Properties predicted by machine learning for materials that may not exist (not first-principles results):

| compound | space group | theory | r2SCAN gap with the coupling [eV] |
|---|---|---|---|
| Na5OBrF2 | Immm | ML-r2SCAN with spin–orbit coupling | 2.61 |